Estimates for ideal, clean interfaces

ML-predicted r2SCAN+rVV10 gives MoSi2-type TaNi2(001)/tetragonal CdAs2(100) (remark: this method failed a lab check: work of separation) a separation work of 2.58 J/m².
ML-predicted r2SCAN+rVV10 predicts that P-3m1 MgCl2(0001) on P-6m2 InSe(0001) has a separation work of 0.18 J/m².
ML-predicted r2SCAN+rVV10 gives C49 ZrSi2(010)/spinel MgSc2S4(100) (remark: this method failed a lab check: work of separation) a separation work of 1.44 J/m².
ML-predicted r2SCAN+rVV10 gives monoclinic Nb2Se(001)/hexagonal Tc(10-10) a separation work of 2.49 J/m².